Approximate values from a learned model for materials that may not exist (not calculations)

Task: estimate the ML-r2SCAN result for Nb3Li2Sb3O16 [Pm, no. 6].
Answer: elastic constant C11 217 GPa

Task: estimate the ML-r2SCAN result for Sr2Mn2Ge2C [Fmm2].
Answer: magnon energy bandwidth 270 meV